Machine-learning estimates, not calculations

At the ML-predicted r2SCAN+rVV10 level, yttrium(0001)/hafnium silicate (100) (remark: this method failed a lab check: a work of adhesion's change between two substrates) shows a work of separation (WoS) of 1.76 J/m^2.

At the ML-predicted r2SCAN+rVV10 level, the magnesium oxide (100)/bismuth selenide (0001) interface shows a work of interfacial separation of 0.33 J/m^2.

According to ML-predicted r2SCAN+rVV10, the cubic cadmium selenide (111)A/gallium antimonide (111)A interface has a work of interfacial separation of 0.94 J/m^2.

According to ML-predicted r2SCAN+rVV10, the HfW$_{2}$(111)/hexagonal carbon(0001) interface has a work of interfacial separation of 1.58 J/m^2.

At the ML-predicted r2SCAN+rVV10 level, the B$_{13}$C$_{2}$(01$\bar{1}$2)/nickel oxide (100) interface (remark: this method failed a lab check: work of separation) shows a work of interfacial separation of 1.29 J/m^2.

At the ML-predicted r2SCAN+rVV10 level, the TmAu(100)/VTc(100) interface shows a work of interfacial separation of 3.7 J/m^2.

According to ML-predicted r2SCAN+rVV10, R-3m KLaO2(10-14) on Pnma CuSbS2(001) has a work of interfacial separation of 0.64 J/m^2.

According to ML-predicted r2SCAN+rVV10, niobium(110)/titanium carbide (110) (remark: this method has passed no lab check, and failed one on pairs that react) has a work of separation (WoS) of 4.99 J/m^2.

At the ML-predicted r2SCAN+rVV10 level, the copper(110)/cobalt distannide (110) interface shows a work of interfacial separation of 2.3 J/m^2.

At the ML-predicted r2SCAN+rVV10 level, the beryllium sulfide (110)/cubic carbon(100) interface shows a work of interfacial separation of 1.81 J/m^2.

At the ML-predicted r2SCAN+rVV10 level, the gallium antimonide (110)/hafnium triselenide (001) interface shows a work of interfacial separation of 0.22 J/m^2.

At the ML-predicted r2SCAN+rVV10 level, the titanium dioxide (100) (P4$_{2}$/mnm)/RbSmSe$_{2}$(10$\bar{1}$4) interface shows a work of interfacial separation of 0.69 J/m^2.

According to ML-predicted r2SCAN+rVV10, the Bi$_{4}$Se$_{3}$(0001)/niobium(111) interface has a work of interfacial separation of 2.97 J/m^2.

At the ML-predicted r2SCAN+rVV10 level, R-3 TiNb3O6(10-11) on F-43m AlP(110) shows a work of interfacial separation of 1.29 J/m^2.

According to ML-predicted r2SCAN+rVV10, I41md TaP(001) on I41md NbAs(101) has a work of interfacial separation of 4.21 J/m^2.

At the ML-predicted r2SCAN+rVV10 level, cerium(111)/sodium chloride (110) (remark: this method failed a lab check: a work of adhesion's change between two substrates) shows a work of separation (WoS) of 0.76 J/m^2.

According to ML-predicted r2SCAN+rVV10, I41/amd Mo2N(101) on P63/mmc Ru(10-10) has a work of interfacial separation of 5.56 J/m^2.

According to ML-predicted r2SCAN+rVV10, the calcium oxide (100)/Ba$_{2}$PCl(10$\bar{1}$4) interface has a work of interfacial separation of 0.57 J/m^2.

According to ML-predicted r2SCAN+rVV10, F-43m TbNiSb(100) on F-43m InSb(100) has a work of interfacial separation of 1.66 J/m^2.

At the ML-predicted r2SCAN+rVV10 level, the triiron silicide (100)/FeCo(110) interface shows a work of interfacial separation of 4.75 J/m^2.

According to ML-predicted r2SCAN+rVV10, the titanium aluminide (110)/SmRh(111) interface has a work of interfacial separation of 3.49 J/m^2.

At the ML-predicted r2SCAN+rVV10 level, the tungsten ditelluride (001)/BaAu$_{2}$O$_{4}$(112) interface (remark: this method failed a lab check: work of separation) shows a work of interfacial separation of 1.03 J/m^2.

At the ML-predicted r2SCAN+rVV10 level, the zinc tin antimonide (100)/beryllium oxide (11$\bar{2}$0) interface shows a work of interfacial separation of 0.23 J/m^2.

At the ML-predicted r2SCAN+rVV10 level, the potassium bromide (100)/neodymium oxysulfide (0001) interface shows a work of interfacial separation of 0.32 J/m^2.

According to ML-predicted r2SCAN+rVV10, the Ti$_{2}$AlC(0001)/barium fluoride (111) interface (remark: this method failed a lab check: work of separation) has a work of interfacial separation of 1.17 J/m^2.

According to ML-predicted r2SCAN+rVV10, the hafnium(10$\bar{1}$1)/Hf$_{3}$Si$_{2}$(110) interface has a work of interfacial separation of 4.63 J/m^2.

At the ML-predicted r2SCAN+rVV10 level, the MgBe$_{2}$N$_{2}$(0001)/CaNb$_{2}$O$_{4}$(010) interface shows a work of interfacial separation of 0.62 J/m^2.

According to ML-predicted r2SCAN+rVV10, hafnium(0001)/hafnium monosilicide (111) (remark: this method has passed no lab check, and failed one on pairs that react) has a work of separation (WoS) of 3.61 J/m^2.

At the ML-predicted r2SCAN+rVV10 level, the titanium aluminide (101)/PdCoO$_{2}$(01$\bar{1}$5) interface shows a work of interfacial separation of 4.14 J/m^2.

At the ML-predicted r2SCAN+rVV10 level, the Ga$_{4}$GeO$_{8}$(20$\bar{1}$)/tin selenide (010) (Cmcm) interface shows a work of interfacial separation of 0.41 J/m^2.

According to ML-predicted r2SCAN+rVV10, Cmmm Nb5B6(010) on I4/mcm KInTe2(211) (remark: this method failed a lab check: work of separation) has a work of interfacial separation of 2.19 J/m^2.

At the ML-predicted r2SCAN+rVV10 level, the dimolybdenum carbide (010)/calcium pyrovanadate (101) interface (remark: this method failed a lab check: work of separation) shows a work of interfacial separation of 1.89 J/m^2.